Estimated by a model fitted to DFT

With estimated HSE06, we obtain for the complex formed by an interstitial vanadium atom and a Zr atom occupying a Hf lattice site in ferroelectric orthorhombic hafnium(IV) oxide (remark: shallow levels aren't counted) a triple acceptor level (2-/3-) above Ev of 5.69 eV. With ML-estimated HSE06, we obtain for Ge on Si's site next to Se on C's site in 4H-SiC (P63mc) a pair binding energy (Ge_Si^0 + Se_C^+ ⇌ (Ge_Si–Se_C)^+, positive if bound) of -0.05 eV.